Machine-learning estimates, not calculations

According to ML-estimated DFT-HSE06, Ti_Hf-K_i in monoclinic hafnium oxide (space group P21/c, No. 14) (remark: shallow levels aren't counted) has a transition level ε(+1/+2) measured from the VBM of 0.25 eV.